Estimated by a model fitted to DFT

Task: estimate the ML-estimated r2SCAN result for W_int in charge state +4 in InP (zinc-blende).
Answer: migration enthalpy 1.79 eV

Task: estimate the surrogate r2SCAN result for the 0 state of Co on interstitial sites in GaN (wurtzite).
Answer: migration energy 0.7 eV

Q: What does surrogate r2SCAN give for Sn in interstitial configuration in charge state +2 in ZnSe (zinc-blende)?
A: The migration barrier is 0.97 eV.

Task: estimate the estimated HSE06 result for diffusing In interstitials, q = +1 in GeO2 (rutile).
Answer: activation energy for migration 0.7 eV

Q: What does estimated r2SCAN give for substitutional Ta on the Si sublattice diffusing with a Si vacancy [-1] in SiC (4H)?
A: The energy barrier for diffusion (excluding formation) is 4.26 eV.

Task: estimate the ML-predicted HSE06 result for interstitial Ag diffusion in Cu2O in Pn-3m (cuprite, charge +2).
Answer: migration energy 0.42 eV

Q: What does surrogate r2SCAN give for W migration by the interstitial mechanism in Y2O3 in Ia-3 (bixbyite, charge 0)?
A: The energy barrier for diffusion (excluding formation) is 1.95 eV.

Task: estimate the estimated r2SCAN result for interstitial Be atoms in charge state 0 in BAs in F-43m (zinc-blende).
Answer: migration enthalpy 1.07 eV

Task: estimate the ML-predicted r2SCAN result for the +1 state of interstitial Ga atoms in AlAs (zinc-blende).
Answer: long-range migration barrier 1.2 eV

Task: estimate the surrogate r2SCAN result for N(i)^+1 in GaP in F-43m (zinc-blende).
Answer: hopping barrier for long-range diffusion 1.4 eV

Q: What does ML-estimated r2SCAN give for Mn migration by the interstitial mechanism in GaSb in F-43m (zinc-blende, charge 0)?
A: The hopping barrier for long-range diffusion is 0.34 eV.

Task: estimate the surrogate HSE06 result for Ta migration by the vacancy mechanism in CaF2 in Fm-3m (fluorite-type, on Ca's site, paired with a vacancy of Ca, charge +1).
Answer: migration barrier 2.91 eV

Q: What does ML-HSE06 give for germanium hopping via vacancies in ZnO in P63mc (wurtzite, on Zn's site, paired with a vacancy of Zn, charge 0)?
A: The migration enthalpy is 1.78 eV.

Q: What does surrogate r2SCAN give for H_Pt + V_Pt complex in Pt in Fm-3m (fcc)?
A: The rate-limiting migration barrier is 0.49 eV.

Task: estimate the estimated HSE06 result for the +2 state of interstitial Be atoms in WS2 (bulk 2H).
Answer: rate-limiting migration barrier 0.6 eV

Task: estimate the ML-predicted HSE06 result for migration of interstitial Sb in LiTaO3 in R3c (rhombohedral, charge -1).
Answer: long-range migration barrier 0.74 eV

Q: What does ML-predicted HSE06 give for N_int [0] in litharge-type SnO?
A: The rate-limiting migration barrier is 1.32 eV.

Task: estimate the surrogate r2SCAN result for the interstitial F atom in Ag (fcc).
Answer: migration enthalpy 0.32 eV

Task: estimate the ML-predicted r2SCAN result for Ru migration by the vacancy mechanism in CoSi2 in Fm-3m (fluorite-type, on Si's site, paired with a vacancy of Si).
Answer: energy barrier for diffusion (excluding formation) 1.98 eV

Q: What does ML-predicted HSE06 give for interstitially diffusing P in the +5 charge state in SiO2 in P3221 (α-quartz)?
A: The kinetic barrier to long-range diffusion is 1.97 eV.

Q: What does ML-predicted r2SCAN give for vacancy-mediated Cl_O (V_O partner), q = +3 in rock-salt MgO?
A: The migration barrier is 2.26 eV.

Task: estimate the estimated HSE06 result for interstitially diffusing Ti with charge +4 in Ge (diamond-cubic).
Answer: kinetic barrier to long-range diffusion 1.33 eV

Q: What does ML-r2SCAN give for P interstitial, q = +1 in CdTe in F-43m (zinc-blende)?
A: The migration enthalpy is 0.6 eV.

Task: estimate the ML-r2SCAN result for oxygen hopping via vacancies in Mo in Im-3m (bcc, on Mo's site, paired with a vacancy of Mo).
Answer: migration barrier 1.32 eV